Predictions of a model fitted to DFT for known or invented materials (not simulated directly).

ML-r²SCAN+rVV10 run on Li2ScAl7Bi2Te16 (I-4, No. 82) (remark: without LO-TO splitting) finished: highest zone-center phonon frequency = 376 cm-1
ML-r2SCAN run on CdSnAsP (Pbam) (remark: without LO-TO splitting) finished: highest zone-center phonon frequency = 319 cm-1
ML-LDA run on MgHfSb2O8 (Immm, No. 71) (remark: without LO-TO splitting) finished: highest zone-center phonon frequency = 817 cm-1
ML-r2SCAN run on BaNd2Cr2O7 (I4/mmm, No. 139) (remark: without LO-TO splitting) finished: highest zone-center phonon frequency = 662 cm-1
ML-r2SCAN run on Rb2(H3PO4)(SeO4) (Pc) (remark: without LO-TO splitting) finished: highest zone-center phonon frequency = 2930 cm-1
ML-r2SCAN run on Cs2AgAlCl6 (Fm-3m) (remark: without LO-TO splitting) finished: highest zone-center phonon frequency = 347 cm-1
ML-r²SCAN+rVV10 run on (NO2)BF4 (P21/c, No. 14) (remark: without LO-TO splitting) finished: highest zone-center phonon frequency = 2014 cm-1
ML-r²SCAN+U run on BaFeP2O7 (P-1) (remark: without LO-TO splitting) finished: highest zone-center phonon frequency = 1184 cm-1
ML-r²SCAN+U run on SrMn3O4 (P21, No. 4) (remark: without LO-TO splitting) finished: highest zone-center phonon frequency = 585 cm-1
ML-r2SCAN run on Li4ZnSnO4 (P21/c) (remark: without LO-TO splitting) finished: highest zone-center phonon frequency = 681 cm-1
ML-r2SCAN run on C5H11NO2S (C2/c) (remark: without LO-TO splitting) finished: highest zone-center phonon frequency = 3236 cm-1
ML-PBE0 run on Mg5Os4W6O25 (P-1, No. 2) (remark: without LO-TO splitting) finished: highest zone-center phonon frequency = 841 cm-1
ML-r²SCAN+rVV10 run on RbK5I6 (P63, No. 173) (remark: without LO-TO splitting) finished: highest zone-center phonon frequency = 132 cm-1
ML-r²SCAN+rVV10 run on Cd4BeTe5 (I-4, No. 82) (remark: without LO-TO splitting) finished: highest zone-center phonon frequency = 418 cm-1
ML-r2SCAN run on RuGe4P4 (P1, No. 1) (remark: without LO-TO splitting) finished: highest zone-center phonon frequency = 423 cm-1
ML-r2SCAN run on Cs8W8ClO24F7 (P21/m, No. 11) (remark: without LO-TO splitting) finished: highest zone-center phonon frequency = 1027 cm-1
ML-r2SCAN run on Yb2Bi2O7 (P21, No. 4) (remark: without LO-TO splitting) finished: highest zone-center phonon frequency = 612 cm-1
ML-HSEsol run on Cu8Ge5Se2S10 (Pna21, No. 33) (remark: without LO-TO splitting) finished: highest zone-center phonon frequency = 395 cm-1
ML-r2SCAN run on MnPd3O8 (R-3m, No. 166) (remark: without LO-TO splitting) finished: highest zone-center phonon frequency = 600 cm-1
ML-r²SCAN+U run on Be6Mo2WO15 (Pna21, No. 33) (remark: without LO-TO splitting) finished: highest zone-center phonon frequency = 1106 cm-1
ML-r²SCAN+U run on KAu2CaO4 (I-42m, No. 121) (remark: without LO-TO splitting) finished: highest zone-center phonon frequency = 592 cm-1
ML-r²SCAN0 run on NaBaP (F-43m, No. 216) (remark: without LO-TO splitting) finished: highest zone-center phonon frequency = 186 cm-1
ML-r²SCAN+rVV10 run on SiP2Se6 (R3, No. 146) (remark: without LO-TO splitting) finished: highest zone-center phonon frequency = 493 cm-1
ML-r2SCAN run on Hf4Sc6SnSe12S (P4/mmm, No. 123) (remark: without LO-TO splitting) finished: highest zone-center phonon frequency = 302 cm-1
ML-r²SCAN+U run on Ac3Gd4BiO16 (P21/c, No. 14) (remark: without LO-TO splitting) finished: highest zone-center phonon frequency = 713 cm-1
ML-r²SCAN+rVV10 run on KNaS (Pnma, No. 62) (remark: without LO-TO splitting) finished: highest zone-center phonon frequency = 244 cm-1
ML-r²SCAN+rVV10 run on CsNa2ErBr6 (C2) (remark: without LO-TO splitting) finished: highest zone-center phonon frequency = 199 cm-1
ML-r2SCAN run on SiNi7B7P7O37 (P-1, No. 2) (remark: without LO-TO splitting) finished: highest zone-center phonon frequency = 1351 cm-1
ML-r2SCAN run on Gd5Sc3O12 (R-3, No. 148) (remark: without LO-TO splitting) finished: highest zone-center phonon frequency = 632 cm-1
ML-r2SCAN run on CaZrPd2Bi2 (I-42d, No. 122) (remark: without LO-TO splitting) finished: highest zone-center phonon frequency = 191 cm-1
ML-r2SCAN run on Ga2TeS2 (I41md, No. 109) (remark: without LO-TO splitting) finished: highest zone-center phonon frequency = 387 cm-1
ML-r2SCAN run on Sr2InRh3O8 (C2/c) (remark: without LO-TO splitting) finished: highest zone-center phonon frequency = 608 cm-1